- Pd(001)–InTaO$_4$(010) interface: ML-r²SCAN+rVV10 (remark: this method failed a lab check) interface separation energy 1.4 J/m²
- TiAl(101)–B-terminated Mo$_2$B(001) interface: ML-r²SCAN+rVV10 (remark: this method failed a lab check) interface separation energy 4.4 J/m²
- Ag(001) on YSi(010) (CrB structure): ML-r²SCAN+rVV10 (remark: this method failed a lab check) interface separation energy 1.8 J/m²
- Ag(001)–MoC(10−11) interface: ML-r²SCAN+rVV10 (remark: this method failed a lab check) interface separation energy 2.3 J/m²
- Ti(0001) on CaSnO3(001) (orthorhombic perovskite structure): ML-r²SCAN+rVV10 (remark: this method failed a lab check) interface separation energy 4.7 J/m²
- Cu(001)–Ca-terminated CaSnO$_3$(010) interface: ML-r²SCAN+rVV10 (remark: this method failed a lab check) interface separation energy 1.0 J/m²
- Ta(110)–HfN(110) interface: ML-r²SCAN+rVV10 (remark: this method failed a lab check) interface separation energy 4.2 J/m²
- Zr(0001)–LaInO$_3$(100) interface: ML-r²SCAN+rVV10 (remark: this method failed a lab check) interface separation energy 3.7 J/m²
- TiN(001) on WSi2(110) (molybdenum disilicide structure): ML-r²SCAN+rVV10 (remark: this method failed a lab check) interface separation energy 2.1 J/m²
- Rh(001)–Sr-terminated SrVO$_3$(001) interface: ML-r²SCAN+rVV10 (remark: this method failed a lab check) interface separation energy 1.5 J/m²
- RuAl(110)–Zr-terminated CaZrO$_3$(010) interface: ML-r²SCAN+rVV10 (remark: this method failed a lab check) interface separation energy 1.6 J/m²
- Pd(111) on Ga-ended Ti2GaC(0001) (211 MAX structure): ML-r²SCAN+rVV10 (remark: this method failed a lab check) interface separation energy 4.2 J/m²
- Ni(001)–Si-terminated Mo$_3$Si(110) interface: ML-r²SCAN+rVV10 (remark: this method failed a lab check) interface separation energy 4.3 J/m²
- AgMg(110) on BeAl2O4(100) (olivine structure): ML-r²SCAN+rVV10 (remark: this method failed a lab check) interface separation energy 1.7 J/m²
- Al(001)–TiN(001) interface: ML-r²SCAN+rVV10 (remark: this method failed a lab check) interface separation energy 1.4 J/m²
- Rh(001)–N-terminated tungsten carbide-type TaN(10−12) interface: ML-r²SCAN+rVV10 (remark: this method failed a lab check) interface separation energy 3.1 J/m²